Surrogate-model predictions for known or invented materials (not simulated directly)

Compound & Method & Remark & Electron tunneling barrier [eV] \\
\hline
amorphous Be1O0.61N0.26 on GaN & ML-r2SCAN with hybrid band edges & a learned potential made the glass; this method failed a lab check & 2.7 \\
amorphous Ti0.5Bi0.5O1.27N0.32–4H-SiC interface & ML-r2SCAN with hybrid band edges & a learned potential made the glass; this method failed a lab check & -0.7 \\
amorphous Be0.9Zr0.1O1.1 on monolayer WSe2 & ML-r2SCAN with hybrid band edges & a learned potential made the glass; this method failed a lab check & 2.7 \\
amorphous In0.9Sc0.1O2.06N0.23–GaN interface & ML-r2SCAN with hybrid band edges & a learned potential made the glass; this method failed a lab check & -1.0 \\
amorphous Al2Sr2O5–3C-SiC interface & ML-r2SCAN with hybrid band edges & a learned potential made the glass; this method failed a lab check & 2.8 \\
amorphous Ti0.9Al0.1O1.95–1L WS2 interface & ML-r2SCAN with hybrid band edges & a learned potential made the glass; this method failed a lab check & 0.1 \\
amorphous Al0.6Sn0.4O0.38N0.88–1L WS2 interface & ML-r2SCAN with hybrid band edges & a learned potential made the glass; this method failed a lab check & 0.0 \\
amorphous Mg0.6Lu0.4O1.03N0.11–Ge interface & ML-r2SCAN with hybrid band edges & a learned potential made the glass; this method failed a lab check & 2.2 \\
amorphous Al0.9Ti0.1O1.55 on monolayer WSe2 & ML-r2SCAN with hybrid band edges & a learned potential made the glass; this method failed a lab check & 1.0 \\
amorphous Lu0.6B0.4O1.5–4H-SiC interface & ML-r2SCAN with hybrid band edges & a learned potential made the glass; this method failed a lab check & 1.1 \\
amorphous La0.6Sn0.4O1.7–GaN interface & ML-r2SCAN with hybrid band edges & a learned potential made the glass; this method failed a lab check & 0.4 \\
amorphous Ga0.6Y0.4O1.5–Ge interface & ML-r2SCAN with hybrid band edges & a learned potential made the glass; this method failed a lab check & 1.4 \\
amorphous Sn0.6Dy0.4O1.8–Ga2AsSb interface & ML-r2SCAN with hybrid band edges & a learned potential made the glass; this method failed a lab check; 4f levels left out & 0.3 \\
amorphous Hf0.5Zr0.5O1.45N0.36 on GaN & ML-r2SCAN with hybrid band edges & a learned potential made the glass; this method failed a lab check & 1.0 \\
amorphous Be2Ta2O7 on 4H-SiC & ML-r2SCAN with hybrid band edges & a learned potential made the glass; this method failed a lab check & 0.5 \\
amorphous Ta0.9Ge0.1O2.45–Ge interface & ML-r2SCAN with hybrid band edges & a learned potential made the glass; this method failed a lab check & 1.6 \\